Surrogate-model predictions for materials that may not exist (not simulated directly).

[ML-r2SCAN] glassy Ta0.47Y0.48Ti0.05OxNy (N/(N+O) = 0.28) (remark: a learned potential made the glass): formation energy = -2.7 eV/atom
[ML-r2SCAN] face-centered cubic zinc, dilute-limit Si incorporation: heat of solution from its element = 0.9 eV
[ML-r²SCAN+U] Ni5O8 in Imm2: mean electron mass = 1.7 electron masses
[ML-r2SCAN] GdO2 in C2/m, neutral Gd-site vacancy (V_Gd), under gadolinium-rich conditions: defect formation energy = 13.5 eV
[ML-r2SCAN] europium disilicide/silicon (111) Schottky junction, with Ba segregated at the interface: interface energy = 0.4 J/m²
[ML-r²SCAN+rVV10] R3m NiS(11-20) on P6/mmm La10Si8O3(10-10) (remark: this method failed a lab check): work of separation = 2.5 J/m²
[ML-r2SCAN] MnHfGe2 in Cmcm: bulk modulus = 115 GPa
[ML-r²SCAN+rVV10] PdIn2Se4 in P21/c: bulk modulus = 32 GPa
[ML-r2SCAN] amorphous SiO2/HfO2 with a mixed-oxide dipole layer (75% Th, 25% P) (remark: a learned potential made the glass; this method failed a lab check; the HfO2 is largely crystalline): threshold shift = -0.41 V
[ML-r2SCAN] SnAl3Pt4Y2 in P-4m2, neutral Y-site vacancy (V_Y), under yttrium-rich conditions: defect formation energy = 3.8 eV
[an ML model of the study of a defect (r²SCAN+rVV10, against HSE06's band edges)] ordered Mg0.25Cd0.75Te in P-43m, Ne at an interstitial site (Ne_i) (remark: further charges may be stable): defect's formation energy in mid-gap, under the growth that favours it = 1.3 eV
[ML-r²SCAN+U] Li2SbRh3O8 in R-3m: hole mass = 5 m_e